Na3TaSe2Te2 (Cmm2)
functional: ML-r2SCAN+rVV10
remark: without LO-TO splitting
ω_max(Γ): 274 cm^-1

PuBr3-type DyCl3
functional: ML-r2SCAN+rVV10
remark: without LO-TO splitting
ω_max(Γ): 281 cm^-1

Ca2AlSbO6 (R-3)
functional: ML-r2SCAN
remark: without LO-TO splitting
ω_max(Γ): 801 cm^-1

Sr5Cu10Pd3O21 (I-43m)
functional: ML-HSE06
remark: without LO-TO splitting
ω_max(Γ): 646 cm^-1

SrGeAs (Pnma)
functional: ML-r2SCAN+rVV10
remark: without LO-TO splitting
ω_max(Γ): 255 cm^-1

ZnFe2GeN4 (Pmn21)
functional: ML-r2SCAN
remark: without LO-TO splitting
ω_max(Γ): 738 cm^-1

Si11Ge7 (P21/c)
functional: ML-r2SCAN
remark: without LO-TO splitting
ω_max(Γ): 490 cm^-1

Ra2ZnSbAs (P21/m)
functional: ML-r2SCAN+rVV10
remark: without LO-TO splitting
ω_max(Γ): 246 cm^-1

Sr5Ru2N7 (P-1)
functional: ML-r2SCAN
remark: without LO-TO splitting
ω_max(Γ): 928 cm^-1

MgMnV4O12 (I-43d)
functional: ML-r2SCAN+U
remark: without LO-TO splitting
ω_max(Γ): 1018 cm^-1

Gd2Ga2Bi2MoO12 (Pm)
functional: ML-r2SCAN
remark: without LO-TO splitting
ω_max(Γ): 822 cm^-1

MgAl3NOF12 (Pmm2)
functional: ML-r2SCAN+rVV10
remark: without LO-TO splitting
ω_max(Γ): 1410 cm^-1

Cd3FeO4 (Cm)
functional: ML-r2SCAN+U
remark: without LO-TO splitting
ω_max(Γ): 542 cm^-1

Zr2TeO6 (P21/c)
functional: ML-r2SCAN+D4
remark: without LO-TO splitting
ω_max(Γ): 775 cm^-1

Ba2GaPO (P21/m)
functional: ML-r2SCAN+rVV10
remark: without LO-TO splitting
ω_max(Γ): 485 cm^-1

Ca2(AsO4)Cl (R3)
functional: ML-r2SCAN
remark: without LO-TO splitting
ω_max(Γ): 847 cm^-1

ordered Ba0.75Ca0.25O (Pm)
functional: ML-r2SCANh
remark: without LO-TO splitting
ω_max(Γ): 426 cm^-1

Rb2Zn3S4 (Ibam)
functional: ML-r2SCANh
remark: without LO-TO splitting
ω_max(Γ): 349 cm^-1

IrAl3O6 (P1)
functional: ML-r2SCANh
remark: without LO-TO splitting
ω_max(Γ): 813 cm^-1

Ni2CdO3 (P-3m1)
functional: ML-r2SCAN0
remark: without LO-TO splitting
ω_max(Γ): 554 cm^-1

In4GeSe4 (Pa-3)
functional: ML-r2SCAN0
remark: without LO-TO splitting
ω_max(Γ): 251 cm^-1

Ca4O3(OH)2 (P-3m1)
functional: ML-r2SCAN+D4
remark: without LO-TO splitting
ω_max(Γ): 3505 cm^-1

K2PbZnO4 (P2/c)
functional: ML-r2SCAN
remark: without LO-TO splitting
ω_max(Γ): 523 cm^-1

MgNb2O4 (Pmma)
functional: ML-r2SCAN+rVV10
remark: without LO-TO splitting
ω_max(Γ): 722 cm^-1